# Machine-learning estimates

SrHgSnTe4 (space group Pmmn) by ML-DFT-HSE06 -> estimated energy band gap 0.9 eV
copper (Cu) (space group P6_3/mmc, hexagonal), Ga in dilute solid solution by ML-DFT-r2SCAN -> enthalpy of solution from the pure element -0.5 eV
ZrNi2P2 (space group I4/mmm, tetragonal) by ML-DFT-r2SCAN -> formation energy -0.9 eV/atom
junction between BiScO3 and La0.5Bi0.5Al0.25Lu0.75O3 on a (001) LaScO3 substrate by an ML model of a dielectric-dependent hybrid with spin–orbit coupling (remark: this method failed a lab check) -> ΔEv (BiScO3 relative to La0.5Bi0.5Al0.25Lu0.75O3) -0.1 eV
La2Cu4AlSi3 (space group P-4m2, tetragonal) by ML-DFT-r2SCAN -> G-modulus 65 GPa
amorphous Nb94Cu6 oxynitride with 27% N by ML-r2SCAN+rVV10 (remark: a learned potential made the glass) -> formation energy E_f -2.3 eV/atom
Ag(100) on AlWO4(20-1) by ML-r2SCAN+rVV10 with HSE06 band edges (remark: this method failed a lab check) -> ΦBn 0.3 eV
Ba2CaTi3(10-10) (space group P-62m, hexagonal) by ML-r2SCAN+rVV10 -> work function 2.4 eV